{"formula": "Sc2Ta4Cu2BiTe9", "sg": "Pm, no. 6", "xc": "ML-HSE06", "estimated band gap [eV]": 0.00}